A machine-learned model estimated all of the following values to approximate the stated functional; they are not calculations or measurements. Some random noise has been added.

The entry for an extra O atom between lattice sites trapped by the Al4V cluster in Ge records the ML-estimated HSE06 attachment energy (one extra neutral interstitial joining a neutral cluster, positive if bound) as 4.94 eV.
System: a film of Sb(0001) on Sr-ended cubic perovskite-type SrMoO3(001) with H at 12.0 atoms per nm² at the interface (remark: this method has passed no lab check, and failed one on pairs that react); functional: ML-estimated r2SCAN+rVV10; separation energy per unit area (after relaxation, impurity kept on the side that minimizes the energy): 0.40 J/m².
Question: For a complex of substitutional H on the Ge site and Ca at a site normally held by Ge at nearest-neighbour separation in germanium, what is the binding energy (energy released when two neutral defects form a neutral pair) in ML-estimated HSE06? Answer: 2.35 eV.
The predicted defect binding energy (pair and separate parts all uncharged, positive means bound) for interstitial Cr as a nearest neighbour of a single C interstitial in GaN, using ML-estimated HSE06, is about 3.3 eV.
For the Pd(111)/delafossite-type PdCoO2(01-12) boundary decorated with 7.7 atoms of N per square nanometre (remark: this method has passed no lab check, and failed one on pairs that react), we find the ML-estimated r2SCAN+rVV10 interfacial work of separation (both surfaces relaxed, impurity retained by the one that binds it more strongly) to be 0.7 J/m2.
The ML-estimated r2SCAN value of the interfacial dopant segregation energy for N on a host lattice site located at the Si(001)/Hf2Cu boundary (remark: an idealized interface) is -3.5 eV.
